A fitted model's guesses for known or invented materials (not calculations):

Compound  Space group  Method  Reflectance (dip in reflectance) [%]
Mg2Si3Ni3Ag3  Cmmm  ML-r²SCAN  46
MgNi2Ge  Cmcm  ML-r²SCAN  40